Ag₄Al₃Cd₈InS₁₆ (space group Pmma), antisite Cd on the Ag sublattice (CdAg) by ML-HSE06 (remark: further charges may be stable) -> transition level above valence band (+1/0) 2.16 eV
Zn(0001) on KCl(110) (rock salt structure) by ML-r²SCAN+rVV10 with HSE06 band edges -> electron barrier 2.80 eV